compound; symmetry; method; result
Sr2PtO3; #71; ML-HSE06; high-frequency dielectric constant 4.55
SiBi12Se10O10; C2/m; ML-r²SCANh; high-frequency dielectric constant 9.6
Ag3PdF7; #8; ML-HSE06; high-frequency dielectric constant 4.31
Li2Cr2GePbS7; P-1; ML-r²SCAN and HSE06; high-frequency dielectric constant 7.06
Na4In10Ag6Te5S15; #5; ML-r2SCAN; high-frequency dielectric constant 6.16
SrCaZr2O6; #44; ML-r2SCAN; electronic dielectric permittivity εel (r2SCAN meta-GGA) 4.21
CaLaMnN4; #6; ML-r2SCAN; high-frequency dielectric constant 7.94
AlAuW2O8; #13; ML-HSE06; high-frequency dielectric constant 4.74
Ca2ScBiO6; #14; ML-r2SCAN; electronic dielectric permittivity εel (r2SCAN meta-GGA) 4.45
Mg3Se2S; #164; ML-r²SCAN and r²SCAN+rVV10; high-frequency dielectric constant 5.56
TlGaSiO4; #159; ML-r2SCAN; electronic dielectric permittivity εel (r2SCAN meta-GGA) 3.25
Tl4CrCo5Pd2O20; #14; ML-r²SCAN+U and HSE06; high-frequency dielectric constant 8.4